Rough figures, taken from calculations and perturbed at random

rock-salt TaC, palladium–vacancy pair moving on the tantalum sublattice by approximate r2SCAN (remark: The lowest form has the vacancy as far from the guest as the definition allows, so they may repel, and be kept together only by the definition) → migration barrier in all three dimensions 3.99 eV